Estimates, from a fitted model

Columns: ML-estimated atomic volume [Å³ per atom]; ML-estimated Debye θ [K]; ML-estimated melting temperature [K]; ML-estimated total thermal conductivity [W/(m K)]
InH3 (space group Fm-3m): 13.78 238 377 9.1
RuLu6Sb2: 25.0 202 1815 3.95
BaSc2(SeO3)4 (space group P-1): 15.51 292 1194 1.45
KScGe2C6 (space group No. 15): 16.27 350 1433 14.3
CuBaS2O8: 12.96 345 1118 2.21
Bi2I3: 41.2 105 651 0.59
Ga6HI11: 37.7 114 513 1.00
CsSb4S6: 27.5 185 850 0.82
CuAlGeTe4: 28.6 212 986 2.32
PdAl2Br8: 32.1 123 462 0.93
Ir5Ce2C3: 14.57 275 1979 6.3
DyCuGe: 18.80 336 1612 8.1
Si7H3F2O: 15.90 369 674 4.56
W3Ba2Rb2O12: 16.75 238 1293 1.26
Cr2TaB4: 8.89 714 2417 28.0
Nb2KPS10: 23.6 223 973 1.37